Estimates, from a fitted model

ML-estimated average volume per atom [Å³ per atom]
ZrCuH8C2OBr6: 17.42
BaHfSiO5: 14.30
cesium samarium sulfide CsSm3S5: 27.8
Y3O12Te4: 15.01
Y2HfSe5: 23.1
Cs2CuBr2N2O12: 16.84
cesium potassium barium fluoride CsKBa2F6: 21.5
TlHg3As2Br3: 28.5
K2Ag4Mo4O15: 14.95
SrAlCu2: 21.2
Sr2PdGe2O8: 14.60
MoH6C2Se2NO: 12.71
K3HoGe3H2S10: 24.1
Y2Si3Ir: 18.85
IrPb2 intermetallic: 22.6
LaGdO3: 15.52
Rb2Hg3H2I8O: 34.9
GeRhS2: 17.92
ErGa2Os2 intermetallic: 17.01
lithium samarium oxide LiSmO2: 12.99
Ba2Pt2In0.94Sn0.06 intermetallic (C2/c): 27.4
Cd4SiTeCl2O7: 15.83
LiKMn2Ge4O12: 12.47
P2_1/c LiV(TiO3)2: 10.28